| formula | space group | system | method | remark | result |
|---|---|---|---|---|---|
| F11MgNaZr2 | P-1, No. 2 | - | ML-r2SCAN and HSE06 | - | static dielectric constant ε_0 7.2 |
| Ga2Mo4O9(10-10) | P-3c1, No. 165 | - | ML-r2SCAN meta-GGA | - | surface formation energy 1.61 J/m^2 |
| As3Ga2In | Cc, No. 9 | Sn substitutional on In | ML-HSE06 hybrid DFT | further charges may be stable | (+1/0) CTL above the VBM 1.00 eV |
| Ba4Bi2O | I4mm, No. 107 | Te substitutional on Bi, in the growth that favours it most | ML-r2SCAN+rVV10 with HSE06 band edges | further charges may be stable | ΔH_f (E_F = E_VBM + E_g/2) -0.27 eV |
| BaAs2O6 | C2/c | K on Ba's site | ML-r2SCAN with HSE06 band edges | further charges may be stable | (0/−1) CTL above the VBM 1.31 eV |
| HgxMg1−xSe (x = 0.6875)–InxAl1−xSb (x = 0.1875) heterointerface, pseudomorphic on CdSe0.25Te0.75(110) | - | - | ML-HSE06 + spin-orbit coupling | this method failed a lab check | ΔE_c (In0.1875Al0.8125Sb relative to Hg0.6875Mg0.3125Se) 1.66 eV |
| amorphous Sb36Ge7Si9S48 | - | - | ML-r2SCAN+D3 | a learned potential made the glass | estimated band gap excluding tail states 1.58 eV |
| Fe8Ni9Sr9Zn27Zr3 | P3m1, No. 156 | - | ML-r2SCAN meta-GGA | - | unscreened plasma frequency 1.93 eV |
| CdMg2Te3 | Pnnm, No. 58 | - | ML-r2SCAN meta-GGA | - | electronic part of the relative permittivity at the r²SCAN level 5.55 |
| CuAs3 | P-1 | (-211) surface | ML-r2SCAN meta-GGA | - | surface formation energy 0.44 J/m^2 |
| glassy Si0.75Y0.25O1.875 | - | - | ML-r2SCAN meta-GGA | a learned potential made the glass | energy of formation -3.12 eV per atom |
| Na(110) on BiOCl(001) (matlockite structure) | - | - | ML-r2SCAN+rVV10 | this method failed a lab check | interfacial work of separation 0.46 J/m^2 |
| Ca3Y on amorphous ZrO2 | - | - | ML-r2SCAN meta-GGA | a learned potential made the glass | unrelaxed W_sep 3.87 J/m^2 |
| GaAs/In0.125Al0.4375Ga0.4375Sb on GaAs(001) | - | - | ML-HSE06 + spin-orbit coupling | this method failed a lab check | ΔE_c (In0.125Al0.4375Ga0.4375Sb relative to GaAs) 0.06 eV |
| Ga3NdSb(112) | I4mm, No. 107 | - | ML-r2SCAN meta-GGA | - | H adsorption energy (r2SCAN) -0.05 eV |
| ZrO2 with an Y3N metal gate, with 4.5 interfacial O atoms per nm² | - | - | ML-r2SCAN meta-GGA | a learned potential made the glass | unrelaxed W_sep 4.66 J/m^2 |
| glassy Y0.66Sr0.21Si0.13O1.46 | - | - | ML-r2SCAN meta-GGA | a learned potential made the glass | energy of formation -3.47 eV per atom |
| In2Ir2NiRhTa3(10-1) | P2, No. 3 | - | an ML model of the study of adsorption in HSE06 (starting from r2SCAN's structures) | - | E_ads of OH (HSE06) -1.51 eV |
| YAl6Si4 | P-6m2 | - | ML-r2SCAN meta-GGA | - | formation energy -0.07 eV per atom |
| AgAl11O17(11-22) | P6_3/mmc, No. 194 | - | ML-r2SCAN+U | - | surface formation energy 1.98 J/m^2 |
| orthorhombic ThSe2 (001) with a fcc Pt (111) overlayer, coincidence cell 2 | - | - | ML-r2SCAN+rVV10 with HSE06 band edges | this method failed a lab check | Schottky barrier Φ_n 0.49 eV |
| CeNaP2S6 | P-1, No. 2 | - | ML-r2SCAN meta-GGA | - | formation energy -1.12 eV per atom |
| amorphous Si59Al32Sc9 oxide | - | - | ML-r2SCAN meta-GGA | a learned potential made the glass | energy of formation -3.03 eV per atom |
| Al2O3 with a largely disordered LuTi metal gate | - | - | ML-r2SCAN meta-GGA | a learned potential made the glass; this method failed a lab check | gate electrode EWF 3.29 eV |